Estimated by a model fitted to DFT

At the ML-predicted r²SCAN+rVV10 level, Hf5Te4(110) [I4/m]/Fe3Al(100) [Fm-3m] shows a work of separation of 2 J/m². At the ML-predicted r²SCAN+rVV10 level, RhTe(10-10) [P63/mmc]/HgCdO2(100) [C2/m] (remark: this method failed a lab check: work of separation) shows a work of separation of 0.5 J/m². According to ML-predicted r²SCAN+rVV10, Pm-3m YB6(111) on R-3 CaPdF6(01-12) (remark: this method failed a lab check: work of separation) has a work of separation of 3.1 J/m². At the ML-predicted r²SCAN+rVV10 level, YPt2(111) [Fd-3m]/FePd(101) [P4/mmm] shows a work of separation of 3.5 J/m². At the ML-predicted r²SCAN+rVV10 level, HgPo(100) [Fm-3m]/ScAuSn(100) [F-43m] (remark: this method failed a lab check: work of separation) shows a work of separation of 1.7 J/m². At the ML-predicted r²SCAN+rVV10 level, Pt6Si5(001) [P21/m]/W5Si3(101) [I4/mcm] shows a work of separation of 3.5 J/m². At the ML-predicted r²SCAN+rVV10 level, P63/mmc Tm(10-10) on P-3m1 La2O2S(0001) (remark: this method failed a lab check: work of separation) shows a work of separation of 1.7 J/m². At the ML-predicted r²SCAN+rVV10 level, the Ta-terminated tungsten carbide-type TaN(0001)/Rh(001) interface (remark: this method has passed no lab check, and failed one on pairs that react) shows a work of separation of 7 J/m². According to ML-predicted r²SCAN+rVV10, Ti3AlC2(0001) [P63/mmc]/Rh(100) [Fm-3m] has a work of separation of 6.2 J/m². At the ML-predicted r²SCAN+rVV10 level, TaN(11-20) [P-6m2]/Ta6S(001) [C2/c] shows a work of separation of 4.7 J/m². According to ML-predicted r²SCAN+rVV10, BaNb7O9(001) [P4/mmm]/Ag(111) [Fm-3m] has a work of separation of 1.1 J/m². According to ML-predicted r²SCAN+rVV10, TiH2(112) [I4/mmm]/Ru(10-10) [P63/mmc] has a work of separation of 3.7 J/m². At the ML-predicted r²SCAN+rVV10 level, WN(0001) [P-6m2]/RuO2(100) [P42/mnm] shows a work of separation of 4.8 J/m². At the ML-predicted r²SCAN+rVV10 level, Al(100) [Fm-3m]/Hf(0001) [P63/mmc] shows a work of separation of 3.7 J/m². According to ML-predicted r²SCAN+rVV10, TaIr3(110) [Pm-3m]/Na2S(110) [Fm-3m] (remark: this method failed a lab check: work of separation) has a work of separation of 1.5 J/m². At the ML-predicted r²SCAN+rVV10 level, LaSe(100) [Fm-3m]/CaBr2(010) [Pnnm] (remark: this method failed a lab check: work of separation) shows a work of separation of 0.5 J/m². At the ML-predicted r²SCAN+rVV10 level, Fm-3m Au(111) on P213 PtAl(110) shows a work of separation of 2.6 J/m². According to ML-predicted r²SCAN+rVV10, Fm-3m Rh(111) on Pnma CaH2(011) (remark: this method failed a lab check: work of separation) has a work of separation of 2.4 J/m². According to ML-predicted r²SCAN+rVV10, P42/mnm GeO2(100) on Ima2 Ba2In2O5(100) has a work of separation of 1.6 J/m². According to ML-predicted r²SCAN+rVV10, Ti2AlN(0001) [P63/mmc]/Nb3Sn(110) [Pm-3n] has a work of separation of 4.1 J/m². According to ML-predicted r²SCAN+rVV10, Li3P(0001) [P63/mmc]/SrF2(111) [Fm-3m] has a work of separation of 1 J/m². According to ML-predicted r²SCAN+rVV10, ZrRh3(111) [Pm-3m]/Ca3Ti2O7(110) [Cmc21] (remark: this method failed a lab check: work of separation) has a work of separation of 1.7 J/m². At the ML-predicted r²SCAN+rVV10 level, AlAs(111)A [F-43m]/BaMg2Sb2(0001) [P-3m1] shows a work of separation of 1 J/m². According to ML-predicted r²SCAN+rVV10, P4/mmm CuAu(001) on P4/nmm SmSF(001) (remark: this method failed a lab check: work of separation) has a work of separation of 1.6 J/m².